Machine-learning estimates, not calculations

Task: estimate the ML-estimated r2SCAN+rVV10 result for I4/mcm TlInTe2(110) on P21/c As2S3(010).
Answer: work of separation 0.3 J/m²

Task: estimate the ML-estimated r2SCAN+rVV10 result for a CuAu (101) coating on AlPO<sub>4</sub> (10−12) (remark: this method failed a lab check: a work of adhesion's change between two substrates).
Answer: work of separation 0.6 J/m²

Q: What does ML-estimated r2SCAN+rVV10 give for B (10-11) covered by InAs (111)A?
A: The work of separation is 1.9 J/m².

Q: What does ML-estimated r2SCAN+rVV10 give for Ir (110) covered by PtIn<sub>2</sub> (111)?
A: The work of separation is 3.5 J/m².

Q: What does ML-estimated r2SCAN+rVV10 give for Pnma Co2Si(100) on Pca21 ZrO2(100) (remark: this method failed a lab check: work of separation)?
A: The work of separation is 2.1 J/m².

Task: estimate the ML-estimated r2SCAN+rVV10 result for Mo (110) covered by Ag<sub>3</sub>Sn (021).
Answer: work of separation 3 J/m²

Q: What does ML-estimated r2SCAN+rVV10 give for NbRh<sub>3</sub> (110) covered by Mo (100)?
A: The work of separation is 5.2 J/m².

Task: estimate the ML-estimated r2SCAN+rVV10 result for Ni (100) covered by Ru<sub>5</sub>Si<sub>3</sub> (100).
Answer: work of separation 4.5 J/m²

Task: estimate the ML-estimated r2SCAN+rVV10 result for a Cu<sub>3</sub>Au (111) coating on PdCoO<sub>2</sub> (01−12) (remark: this method has passed no lab check, and failed one on pairs that react).
Answer: work of separation 2 J/m²

Q: What does ML-estimated r2SCAN+rVV10 give for Pmmn Cu3Al(021) on P63/mmc Tc(10-11)?
A: The work of separation is 4.2 J/m².

Task: estimate the ML-estimated r2SCAN+rVV10 result for Sb (0001) covered by TaB (111).
Answer: work of separation 1.6 J/m²

Q: What does ML-estimated r2SCAN+rVV10 give for Th<sub>3</sub>N<sub>4</sub> (0001) covered by Ta<sub>2</sub>Si (112) (remark: this method failed a lab check: work of separation)?
A: The work of separation is 2.4 J/m².

Task: estimate the ML-estimated r2SCAN+rVV10 result for Pmn21 AgCd2GaS4(100) on F-43m BeS(110).
Answer: work of separation 0.4 J/m²

Q: What does ML-estimated r2SCAN+rVV10 give for a CuAu (101) coating on IrSi (011) (remark: this method has passed no lab check, and failed one on pairs that react)?
A: The work of separation is 2.6 J/m².

Task: estimate the ML-estimated r2SCAN+rVV10 result for a Sc (0001) coating on B-terminated YB<sub>2</sub> (0001) (remark: this method has passed no lab check, and failed one on pairs that react).
Answer: work of separation 7.2 J/m²

Task: estimate the ML-estimated r2SCAN+rVV10 result for Pm-3m Ti3InN(110) on C2/c Cu6Sn5(100).
Answer: work of separation 3.3 J/m²